ML estimates for materials that may not exist (not first-principles results)

K3ScGe4Bi2O14 (space group No. 2); ML-DFT-r2SCAN; electron effective mass 1.1 m_e
Ac6Y6Tl2MoO24 (space group R-3); ML-DFT-r2SCAN; electron effective mass 2.5 m_e
Ag2MnSiS4 (space group No. 31); ML-DFT-r2SCAN; electron effective mass 0.6 m_e
RhPaGe2O8 (space group No. 119); ML-r²SCAN+U; electron effective mass 5 m_e
BeIn2I4 (space group P21); ML-r²SCAN+rVV10; electron effective mass 0.7 m_e
manganese zirconium selenide (MnZrSe3) (space group No. 12); ML-DFT-r2SCAN; electron effective mass 0.6 m_e
Sn2GeBr6 (space group P-3m1); ML-r²SCAN+rVV10; electron effective mass 0.4 m_e
Sr2Ca(BO3)2 (space group No. 166); ML-DFT-r2SCAN; electron effective mass 0.5 m_e
C12HNF10 (space group C2); ML-r²SCAN+rVV10; electron effective mass 5 m_e
C4H8F2O6Cd2S2 (space group C2/c); ML-r²SCAN+rVV10; electron effective mass 1.3 m_e
Co2BPSe6 (space group No. 146); ML-r²SCAN+rVV10; electron effective mass 1.9 m_e
Ba2Sb4SnTe10 (space group No. 42); ML-r²SCAN+rVV10; electron effective mass 0.25 m_e